# Estimates from a network trained on simulations (not first-principles results)

With ML-r2SCAN with HSE06 band edges, we obtain for a V₂AlC/Si (110) Schottky junction, with segregated Ba (remark: this method failed a lab check) an electron barrier of 0.28 eV.

With ML-r²SCAN, we obtain for B and V on each other's sites in tetragonal V₂B (No. 140) (charge: 0) an energy to exchange two nearby atoms of 5.27 eV.

With ML-HSE06, we obtain for Ag24S8ClF7 (R3) an electronic permittivity of 5.92.

Calculations on melt-quenched amorphous B₆₇C₂₂H₁₁ (at.%, 2.531 g/cm3) with ML-r2SCAN+rVV10 (remark: a learned potential made the glass) yield a formation energy of 0.27 eV/atom.